Ta4VCd3Ni8Ir2 [P-4] was studied in ML-r²SCAN, where its 450 nm reflectance equals 53 %. Within ML-r²SCAN, La$_3$Mg$_7$Sn$_4$ [C2/m, No. 12] is found to have a 450 nm reflectance of 54 %. Within ML-r²SCAN+rVV10, Mn3Te2S4 [Immm] is found to have a 450 nm reflectance of 44 %. Within ML-r²SCAN, CoGa$_3$Sn [P2$_1$/m, No. 11] is found to have a 450 nm reflectance of 63 %. Ca4Rh2Au5 [P2/m] was studied in ML-r²SCAN, where its 450 nm reflectance equals 50 %. Within ML-r²SCAN, LaPd6Zn5 [Cmmm] is found to have a 450 nm reflectance of 49 %. ScZr$_2$Ru [Imm2, No. 44] was studied in ML-r²SCAN, where its 450 nm reflectance equals 53 %. GaCa$_5$Mg$_6$ [Cmmm, No. 65] was studied in ML-r²SCAN, where its 450 nm reflectance equals 63 %. Sr$_2$Si$_4$VAs$_3$ [P$\bar{4}$m2, No. 115] was studied in ML-r²SCAN, where its 450 nm reflectance equals 44 %. Within ML-r²SCAN, Y$_4$Sc$_4$Ge$_3$Te$_4$P [Cmc2$_1$, No. 36] is found to have a 450 nm reflectance of 37 %. FeAu$_4$P$_{10}$ [I4/mmm, No. 139] was studied in ML-r²SCAN, where its 450 nm reflectance equals 46 %. HfTiCu$_5$Pd$_5$Pt$_{12}$ [R$\bar{3}$, No. 148] was studied in ML-r²SCAN, where its 450 nm reflectance equals 61 %. Within ML-r²SCAN, MnMgAg2 [Cmmm] is found to have a 450 nm reflectance of 60 %. Within ML-r²SCAN, PrPtGa$_4$ [Pmma, No. 51] is found to have a 450 nm reflectance of 60 %. Within ML-r²SCAN, Ba$_3$Ag$_{11}$ [Immm, No. 71] is found to have a 450 nm reflectance of 59 %. Within ML-r²SCAN, CaZr$_4$Si$_2$ [P4$_2$/mnm, No. 136] is found to have a 450 nm reflectance of 48 %.